1. β-Al1.25Ga0.75O3/β-Al1.5In0.5O3 on β-Al0.5Ga1.5O3(−201): an ML model of a dielectric-dependent hybrid with spin–orbit coupling (remark: this method failed a lab check) conduction-band edge of β-Al1.5In0.5O3 above that of β-Al1.25Ga0.75O3 -0.12 eV
2. KTaO3/Ca0.5Pb0.5Sn0.75Ge0.25O3 on NaTaO3(001): an ML model of a dielectric-dependent hybrid with spin–orbit coupling (remark: this method failed a lab check) conduction-band edge of Ca0.5Pb0.5Sn0.75Ge0.25O3 above that of KTaO3 0.37 eV
3. CaGeO3–NaTa0.5Sb0.5O3 heterointerface (substrate: CaHf0.75Ti0.25O3(001)): an ML model of a dielectric-dependent hybrid with spin–orbit coupling (remark: this method failed a lab check) conduction-band edge of NaTa0.5Sb0.5O3 above that of CaGeO3 1.06 eV
4. SrZr0.25Sn0.75O3–LaScO3 heterointerface (substrate: BaSn0.5Ti0.5O3(001)): an ML model of a dielectric-dependent hybrid with spin–orbit coupling (remark: this method failed a lab check) conduction-band edge of LaScO3 above that of SrZr0.25Sn0.75O3 1.39 eV
5. SrHf0.75Ti0.25O3/KTaO3 on La0.5Y0.5ScO3(001): an ML model of a dielectric-dependent hybrid with spin–orbit coupling (remark: this method failed a lab check) conduction-band edge of KTaO3 above that of SrHf0.75Ti0.25O3 -1.02 eV
6. β-Al0.25Ga1.75O3–β-In0.5Ga1.5O3 heterointerface (substrate: β-Ga2O3(001)): an ML model of a dielectric-dependent hybrid with spin–orbit coupling (remark: this method failed a lab check) conduction-band edge of β-In0.5Ga1.5O3 above that of β-Al0.25Ga1.75O3 -0.53 eV
7. La0.5Y0.5ScO3/CaSnO3 on PbSnO3(001): an ML model of a dielectric-dependent hybrid with spin–orbit coupling (remark: this method failed a lab check) conduction-band edge of CaSnO3 above that of La0.5Y0.5ScO3 -2.41 eV
8. PbTiO3/Na0.5Ag0.5TaO3 on SrTiO3(001): an ML model of a dielectric-dependent hybrid with spin–orbit coupling (remark: this method failed a lab check) conduction-band edge of Na0.5Ag0.5TaO3 above that of PbTiO3 0.41 eV
9. La0.5Bi0.5Al0.75Sc0.25O3/LaAl0.5In0.5O3 on GdScO3(001): an ML model of a dielectric-dependent hybrid with spin–orbit coupling (remark: this method failed a lab check) conduction-band edge of LaAl0.5In0.5O3 above that of La0.5Bi0.5Al0.75Sc0.25O3 1.75 eV
10. BaTiO3–NaSbO3 heterointerface (substrate: SrTiO3(001)): an ML model of a dielectric-dependent hybrid with spin–orbit coupling (remark: this method failed a lab check) conduction-band edge of NaSbO3 above that of BaTiO3 -1.00 eV
11. KTaO3–NaSbO3 heterointerface (substrate: SrTiO3(001)): an ML model of a dielectric-dependent hybrid with spin–orbit coupling (remark: this method failed a lab check) conduction-band edge of NaSbO3 above that of KTaO3 -1.04 eV
12. SrHfO3/LaScO3 on KTaO3(001): an ML model of a dielectric-dependent hybrid with spin–orbit coupling (remark: this method failed a lab check) conduction-band edge of LaScO3 above that of SrHfO3 0.41 eV